Surrogate-model predictions

{"formula": "P-3m1 Ti2O(01-11) on P63/mmc Mg(10-11)", "xc": "estimated r2SCAN+rVV10", "interface separation energy [J/m2]": 1.87}
{"formula": "Ti₆Ge₅ (011) with a titanium monosilicide (001) overlayer", "xc": "estimated r2SCAN+rVV10", "interface separation energy [J/m2]": 2.91}